Estimates from a network trained on simulations for known or invented materials (not calculations):

a-Al₂O₃–Cd₃Pt interface
functional: ML-r²SCAN
remark: a learned potential made the glass; this method failed a lab check
WF_eff: 3.96 eV

a-Al₂O₃–Pb₃Bi interface
functional: ML-r²SCAN
remark: a learned potential made the glass; this method failed a lab check
WF_eff: 4.11 eV

Mo3Sr on amorphous Al2O3
functional: ML-r²SCAN
remark: a learned potential made the glass; this method failed a lab check
WF_eff: 3.30 eV

a-ZrO₂–crystalline MoNbN₂ interface
functional: ML-r²SCAN
remark: a learned potential made the glass; this method failed a lab check
WF_eff: 3.71 eV

a-HfO₂–crystalline RhTa interface
functional: ML-r²SCAN
remark: a learned potential made the glass; this method failed a lab check
WF_eff: 4.04 eV

ZrNi on amorphous SiO2
functional: ML-r²SCAN
remark: a learned potential made the glass; this method failed a lab check
WF_eff: 3.69 eV

a-HfO₂–CdSm interface
functional: ML-r²SCAN
remark: a learned potential made the glass; this method failed a lab check
WF_eff: 3.32 eV

a-HfO₂–Ba₃Hf interface, interfacial oxygen 4.5 nm⁻²
functional: ML-r²SCAN
remark: a learned potential made the glass; this method failed a lab check
WF_eff: 3.25 eV

W3Mn on amorphous HfO2
functional: ML-r²SCAN
remark: a learned potential made the glass; this method failed a lab check
WF_eff: 3.89 eV

Zn3Cr on amorphous Al2O3
functional: ML-r²SCAN
remark: a learned potential made the glass; this method failed a lab check
WF_eff: 3.84 eV

Tc3Cr on amorphous SiO2
functional: ML-r²SCAN
remark: a learned potential made the glass; this method failed a lab check
WF_eff: 4.13 eV

GaPt on amorphous HfO2 with 2 O/nm² between them
functional: ML-r²SCAN
remark: a learned potential made the glass; this method failed a lab check
WF_eff: 4.64 eV